Estimated by a model fitted to DFT

According to ML-predicted r²SCAN+rVV10, Y4C5(010) (Pbam) on a LiPb(10-11) (R-3m) substrate has a work of separation of 1.48 J/m2.
According to ML-predicted r²SCAN+rVV10, YZn(111) (Pm-3m) on a Ba2ZrO4(001) (I4/mmm) substrate (remark: this method failed a lab check: work of separation) has a work of separation of 1.55 J/m2.
At the ML-predicted r²SCAN+rVV10 level, Cu3Ge(001) (Pmmn) on a CdBr2(0001) (P6_3mc) [4H polytype] substrate (remark: this method failed a lab check: work of separation) shows a work of separation of 0.29 J/m2.
At the ML-predicted r²SCAN+rVV10 level, KInTe2(110) (I4/mcm) on a CaSe(100) (Fm-3m) substrate shows a work of separation of 0.34 J/m2.